Approximate values from a learned model for known or invented materials (not simulated directly)

Calculations on BaRu2P2 in No. 6 with ML-r2SCAN (remark: without LO-TO splitting) yield an ω_max(Γ) of 418 cm-1.
Calculations on Cs2HfO3 in No. 64 with ML-r2SCAN+U (remark: without LO-TO splitting) yield an ω_max(Γ) of 780 cm-1.
Calculations on MgC8O4F4·4H2O in P-1 with ML-r2SCAN+rVV10 (remark: without LO-TO splitting) yield an ω_max(Γ) of 3466 cm-1.
Calculations on Te2Ta3S6 in No. 193 with ML-r2SCAN (remark: without LO-TO splitting) yield an ω_max(Γ) of 391 cm-1.